Machine-learning estimates, not calculations

estimated r2SCAN+rVV10 gives a Ti8C5(01-15) [R-3m]/Ti2O(0001) [P-3m1] junction a work of separation W_sep of 4 J/m^2. estimated r2SCAN+rVV10 predicts that an In4Se3(010) [Pnnm]/GaP(100) [F-43m] junction has a work of separation W_sep of 0.63 J/m^2. estimated r2SCAN+rVV10 predicts that a CoSi(100) [P2_13]/SrTl(100) [Pm-3m] junction has a work of separation W_sep of 2.04 J/m^2. estimated r2SCAN+rVV10 predicts that a ScGe(111) [Cmcm]/ZnS(100) [F-43m] junction (remark: this method failed a lab check: work of separation) has a work of separation W_sep of 1.02 J/m^2. estimated r2SCAN+rVV10 predicts that the Ce(111)/HfSi(210) interface (remark: this method has passed no lab check, and failed one on pairs that react) has a work of separation W_sep of 2.81 J/m^2. estimated r2SCAN+rVV10 gives a NbO(100) [Pm-3m]/Co2MnSn(100) [Fm-3m] junction a work of separation W_sep of 5.16 J/m^2. estimated r2SCAN+rVV10 gives a V3B4(001) [Immm]/IrO2(110) [P4_2/mnm] junction a work of separation W_sep of 4.46 J/m^2. estimated r2SCAN+rVV10 gives a SnSe2(0001) [P-3m1]/GaSe(0001) [P-6m2] junction a work of separation W_sep of 0.29 J/m^2. estimated r2SCAN+rVV10 gives a NaCl(100) [Fm-3m]/SrS(100) [Fm-3m] junction a work of separation W_sep of 0.31 J/m^2. estimated r2SCAN+rVV10 predicts that an AuSn(10-10) [P6_3/mmc]/CaGeN2(001) [I-42d] junction (remark: this method failed a lab check: work of separation) has a work of separation W_sep of 1.42 J/m^2. estimated r2SCAN+rVV10 predicts that Tl(0001) on WO3(010) (monoclinic tungsten trioxide structure) (remark: this method failed a lab check: a work of adhesion's change between two substrates) has a work of separation W_sep of 0.57 J/m^2. estimated r2SCAN+rVV10 gives R-3 ZnSnF6(01-12) on I-42d CuGaS2(103) a work of separation W_sep of 0.42 J/m^2. estimated r2SCAN+rVV10 predicts that a SrSn(111) [Cmcm]/CuAlSe2(110) [I-42d] junction (remark: this method failed a lab check: work of separation) has a work of separation W_sep of 1.07 J/m^2. estimated r2SCAN+rVV10 predicts that Pm-3m LaZn(110) on Pm-3m ScRh3(100) has a work of separation W_sep of 4.15 J/m^2. estimated r2SCAN+rVV10 gives the La(111)/Nb2C(0001) interface (remark: this method has passed no lab check, and failed one on pairs that react) a work of separation W_sep of 3 J/m^2. estimated r2SCAN+rVV10 gives Pm-3m YPd3(111) on P-62m Pt2Ge(11-21) a work of separation W_sep of 3.12 J/m^2.